| formula | space group | theory | valence spin splitting [meV] |
|---|---|---|---|
| Tl2In3Ga3Te3I6 | C2/m, monoclinic | ML-r2SCAN with spin–orbit coupling | 0.00 |
| RhAsS | P213 | ML-r2SCAN with spin–orbit coupling | 57.32 |
| C14H12O4 | P-1 | ML-r2SCAN with spin–orbit coupling | 0.00 |
| Ba2UO2(VO4)2 | P-1 | ML-r2SCAN with spin–orbit coupling | 0.00 |
| Ag2HfO3 | Pnnn | ML-r2SCAN with spin–orbit coupling | 0.00 |
| Tl2ScNpO8 (thallium scandium neptunium oxide) | P2_1, monoclinic | ML-r2SCAN with spin–orbit coupling | 16.81 |
| Na2AgCeCl8 (sodium silver cerium chloride) | P-1, triclinic | ML-r2SCAN with spin–orbit coupling | 0.00 |
| Ca6NbCu3Te2H16 | P6_3/mmc, hexagonal | ML-r2SCAN with spin–orbit coupling | 0.00 |
| C12H21F2NO3Te | P21 | ML-r2SCAN with spin–orbit coupling | 2.73 |
| BaGd2HfMn2Te8 | P-1 | ML-r2SCAN with spin–orbit coupling | 0.00 |
| KAlSnS4 (potassium aluminum tin sulfide) | I-4, tetragonal | ML-r2SCAN with spin–orbit coupling | 4.06 |
| Ge2(CN2)N2 | Aea2, orthorhombic | ML-r2SCAN with spin–orbit coupling | 0.07 |
| HgTa2O6 | Pbcn | ML-r2SCAN with spin–orbit coupling | 0.00 |
| SrAuH3 | Cmc21 | ML-r2SCAN with spin–orbit coupling | 12.57 |
| CdTeP | P1, triclinic | ML-r2SCAN with spin–orbit coupling | 38.01 |
| CeAg3F7 (cerium silver fluoride) | Cm, monoclinic | ML-r2SCAN with spin–orbit coupling | 22.21 |
| Ra2MgAs2 (radium magnesium arsenide) | Cmc2_1, orthorhombic | ML-r2SCAN with spin–orbit coupling | 8.01 |
| CsGeTaS5 | P-1, triclinic | ML-r2SCAN with spin–orbit coupling | 0.00 |
| Na8Li8CeRu3O16 | P3m1, trigonal | ML-r2SCAN with spin–orbit coupling | 0.10 |
| Cs3Y4Tl3Cl18 (cesium yttrium thallium chloride) | P4_2/n, tetragonal | ML-r2SCAN with spin–orbit coupling | 0.00 |
| Ba12Be17O29 (barium beryllium oxide) | F-43m, cubic | ML-r2SCAN with spin–orbit coupling | 0.02 |
| Fr2NaTlCl4 | P2/m | ML-r2SCAN with spin–orbit coupling | 0.00 |
| KNaZnF4 (potassium sodium zinc fluoride) | P2_1/m, monoclinic | ML-r2SCAN with spin–orbit coupling | 0.00 |
| Rb6H5I | C2/m | ML-r2SCAN with spin–orbit coupling | 0.00 |
| C28H28GeCl2N8 | P-1, triclinic | ML-r2SCAN with spin–orbit coupling | 0.00 |
| Cd2WMoO8 (cadmium tungsten molybdenum oxide) | R-3m, rhombohedral | ML-r2SCAN with spin–orbit coupling | 0.00 |
| Mg3Te2Se | R-3m | ML-r2SCAN with spin–orbit coupling | 0.00 |
| K5NbO4F2 | Amm2, orthorhombic | ML-r2SCAN with spin–orbit coupling | 0.02 |
| HfTh4O10 (hafnium thorium oxide) | R-3m, rhombohedral | ML-r2SCAN with spin–orbit coupling | 0.00 |
| Mg20Be14Te31S3 | Cc, monoclinic | ML-r2SCAN with spin–orbit coupling | 1.25 |
| C6F9I2O5La | Cc | ML-r2SCAN with spin–orbit coupling | 1.84 |
| Cs4AgAuAs2 (cesium silver gold arsenide) | C2/m, monoclinic | ML-r2SCAN with spin–orbit coupling | 0.00 |